Estimated by a model fitted to DFT

I41md TaAs(101) on P42/mnm MgSb2O6(001) by ML-predicted r2SCAN+rVV10 (remark: this method failed a lab check: work of separation) -> separation work 2.8 J/m²
MoC(10-10) [P-6m2] grown on InAs(111)A [F-43m] by ML-predicted r2SCAN+rVV10 (remark: this method failed a lab check: work of separation) -> separation work 1.6 J/m²
Cr2AlC(0001) [P6_3/mmc] grown on Al4C3(0001) [R-3m] by ML-predicted r2SCAN+rVV10 (remark: this method failed a lab check: work of separation) -> separation work 2.4 J/m²
ErMg(111) [Pm-3m] grown on NdPt2(111) [Fd-3m] by ML-predicted r2SCAN+rVV10 -> separation work 3.7 J/m²
SrRuO3(010) [Pnma] grown on WC(10-10) [P-6m2] by ML-predicted r2SCAN+rVV10 -> separation work 2.9 J/m²
LaZn(110) [Pm-3m] grown on CuGaS2(110) [I-42d] by ML-predicted r2SCAN+rVV10 (remark: this method failed a lab check: work of separation) -> separation work 1.9 J/m²
Hf(0001) [P6_3/mmc] grown on TaMoN(001) [P4/nmm] by ML-predicted r2SCAN+rVV10 -> separation work 3.1 J/m²
Y2BiO2(101) [I4/mmm] grown on InSe(0001) [P6_3/mmc] by ML-predicted r2SCAN+rVV10 (remark: this method failed a lab check: work of separation) -> separation work 0.6 J/m²
Bi2TeO5(100) [Aem2] grown on MoO3(100) [Pnma] by ML-predicted r2SCAN+rVV10 -> separation work 0.3 J/m²
Re(0001) [P6_3/mmc] grown on Al(110) [Fm-3m] by ML-predicted r2SCAN+rVV10 -> separation work 3.6 J/m²
MnSb(10-10) [P6_3/mmc] grown on PtTe2(0001) [P-3m1] by ML-predicted r2SCAN+rVV10 -> separation work 0.5 J/m²
ErSb(100) [Fm-3m] grown on Cs(110) [Im-3m] by ML-predicted r2SCAN+rVV10 -> separation work 0.6 J/m²
PtAl(110) [P2_13] grown on LiCl(100) [Fm-3m] by ML-predicted r2SCAN+rVV10 (remark: this method failed a lab check: work of separation) -> separation work 0.5 J/m²
CaTi2O4(021) [Cmcm] grown on CaAg(001) [Cmcm] by ML-predicted r2SCAN+rVV10 -> separation work 2.1 J/m²
LaMg(100) [Pm-3m] grown on VN(100) [Fm-3m] by ML-predicted r2SCAN+rVV10 -> separation work 1.9 J/m²
P42/mnm V8N(110) on I4/mcm SrS2(001) by ML-predicted r2SCAN+rVV10 (remark: this method failed a lab check: work of separation) -> separation work 3.7 J/m²
W(111) [Im-3m] grown on PaN(111) [Fm-3m] by ML-predicted r2SCAN+rVV10 -> separation work 4.3 J/m²
WS2(0001) [P6_3/mmc] grown on ZnS(100) [F-43m] by ML-predicted r2SCAN+rVV10 -> separation work 0.3 J/m²
AuZn(100) [Pm-3m] grown on NbN(10-10) [P-6m2] by ML-predicted r2SCAN+rVV10 -> separation work 1.9 J/m²
Fd-3m ZrW2(100) on F-43m BeTe(100) by ML-predicted r2SCAN+rVV10 (remark: this method failed a lab check: work of separation) -> separation work 3 J/m²
LiPb(11-20) [R-3m] grown on CuInSe2(110) [I-42d] by ML-predicted r2SCAN+rVV10 (remark: this method failed a lab check: work of separation) -> separation work 0.7 J/m²
TiW(100) [Fd-3m] [bcc (100)] grown on ScAs(100) [Fm-3m] by ML-predicted r2SCAN+rVV10 -> separation work 2.2 J/m²
HfIr3(100) [Pm-3m] grown on Zr3Te(110) [I-4] by ML-predicted r2SCAN+rVV10 -> separation work 6.1 J/m²
TaSi2(0001) [P6_422] grown on ZrMo2(111) [Fd-3m] by ML-predicted r2SCAN+rVV10 -> separation work 5.1 J/m²
BaSrTi2O6(110) [I4mm] [perovskite (100)] grown on SrHfO3(010) [Pnma] by ML-predicted r2SCAN+rVV10 -> separation work 3.1 J/m²
I4/mcm Ta2B(101) on Fm-3m Au(111) by ML-predicted r2SCAN+rVV10 -> separation work 3.6 J/m²
Pm-3m CuAu3(110) on F-43m InP(100) by ML-predicted r2SCAN+rVV10 (remark: this method failed a lab check: work of separation) -> separation work 2.3 J/m²
Ni3Si(100) [Pm-3m] grown on Ta4N5(001) [I4/m] by ML-predicted r2SCAN+rVV10 -> separation work 3.4 J/m²
Nb(110) coating on LaGaO3(100) by ML-predicted r2SCAN+rVV10 (remark: this method failed a lab check: a work of adhesion's change between two substrates) -> ideal work of separation (W_sep) 2.6 J/m²
P4/mbm V3B2(100) on C2/c SrAl4O7(100) by ML-predicted r2SCAN+rVV10 (remark: this method failed a lab check: work of separation) -> separation work 1.8 J/m²
Pnma Cr3C2(100) on P4/nmm NdOBr(001) by ML-predicted r2SCAN+rVV10 (remark: this method failed a lab check: work of separation) -> separation work 0.7 J/m²
Al(001) on LaGaO3(120) (orthorhombic perovskite structure) by ML-predicted r2SCAN+rVV10 (remark: this method failed a lab check: a work of adhesion's change between two substrates) -> ideal work of separation (W_sep) 1.3 J/m²